Estimated by a model fitted to DFT

With ML-predicted r2SCAN+rVV10, we obtain for the Fm$\bar{3}$m Au(100)/P4$_{2}$/mnm RuO$_{2}$(110) interface a work of separation W$_{sep}$ of 1.25 J/m^2.